Estimates, from a fitted model

Each compound, then its ML-estimated highest zone-centre phonon frequency [cm⁻¹]
Ho4S4I3Cl, 330
K2NaSc0.98Cr0.02F6, 520
NbTe0.4805C0.4805, 640
NbNdBa2N4, 790
PtGa2S4, 410
Ni0.9S0.1As [P63/mmc], 330
CsTi2Cl3, 320
HTmO2, 2300
K1.96Na0.04CO3, 1400
H2Sr(TiO3)2, 2100
BiLa3O6, 570
InK3Sb2 [P2_1/c], 190
SnMg2KSb3, 260
Sr3Co2H12, 2000
VDyTeSO9, 1200
Cr0.04In0.96Se, 230